Q: What does ML-DFT (r2SCAN) give for TiNb2Cu [P4/nmm, tetragonal]?
A: The rigidity modulus is 36.3 GPa.

Task: estimate the ML-DFT (r2SCAN) result for Y4Ni2CoCu [P4/nbm, tetragonal].
Answer: rigidity modulus 33.4 GPa

Task: estimate the ML-DFT (r2SCAN) result for Al5BiB3SbO17 [P-1, triclinic].
Answer: rigidity modulus 127 GPa

Task: estimate the ML-DFT-PBEsol result for Al8B7AsPt4 [Fddd, orthorhombic].
Answer: rigidity modulus 64 GPa

Task: estimate the ML-DFT (r2SCAN) result for Cu3MoO6 [Pa-3, cubic].
Answer: rigidity modulus 49 GPa

Q: What does ML-r2SCAN+U give for CoMnTeO6 [P4_2nm, tetragonal]?
A: The rigidity modulus is 98 GPa.

Q: What does ML-DFT (r2SCAN) give for Sc2Zr3Ge4 [Cmmm, orthorhombic]?
A: The rigidity modulus is 70 GPa.

Q: What does ML-DFT (r2SCAN) give for Ca4ZnNb3N8 [R-3m, rhombohedral]?
A: The rigidity modulus is 127 GPa.

Q: What does ML-DFT (r2SCAN) give for Sr2V2Te2RuO14 [Cm, monoclinic]?
A: The rigidity modulus is 39.6 GPa.

Q: What does ML-DFT (r2SCAN) give for ReAl3Si4 [C222_1, orthorhombic]?
A: The rigidity modulus is 102 GPa.

Q: What does ML-r2SCAN+rVV10 give for SiGaTe2 [R-3m, rhombohedral]?
A: The rigidity modulus is 28.9 GPa.

Q: What does ML-r2SCAN+U give for olivine-type LiMgPO4?
A: The rigidity modulus is 65 GPa.

Q: What does ML-r2SCAN+U give for BaSrHoTaO6 [C2/c, monoclinic]?
A: The rigidity modulus is 82 GPa.

Q: What does ML-DFT-PBEsol give for Hf3ZrSi2 [P-62m]?
A: The rigidity modulus is 85 GPa.

Q: What does ML-DFT (r2SCAN) give for Ti8NiCu3 [P4/mmm, tetragonal]?
A: The rigidity modulus is 62 GPa.

Q: What does ML-DFT (r2SCAN) give for Li2CaPN3 [C2/c, monoclinic]?
A: The rigidity modulus is 69 GPa.

Q: What does ML-DFT (r2SCAN) give for Rh5Zn2In [I4/mmm, tetragonal]?
A: The rigidity modulus is 81 GPa.

Task: estimate the ML-r2SCAN+rVV10 result for KCu2As [I4_1/amd, tetragonal].
Answer: rigidity modulus 14.2 GPa

Q: What does ML-DFT (r2SCAN) give for PbRh4O8 [R-3m, rhombohedral]?
A: The rigidity modulus is 41.0 GPa.

Task: estimate the ML-r2SCAN+rVV10 result for CaSn4Te5 [P4/nmm, tetragonal].
Answer: rigidity modulus 28.9 GPa

Task: estimate the ML-r2SCAN+rVV10 result for HfOF2 [C222_1, orthorhombic].
Answer: rigidity modulus 75 GPa

Q: What does ML-r2SCAN+rVV10 give for Al7Ge7MoSe20 [P321, trigonal]?
A: The rigidity modulus is 17.7 GPa.

Q: What does ML-DFT (r2SCAN) give for CdGeAsP [Cc, monoclinic]?
A: The rigidity modulus is 35.5 GPa.

Q: What does ML-DFT (r2SCAN) give for InMo2RuSeS5 [Pm]?
A: The rigidity modulus is 27.9 GPa.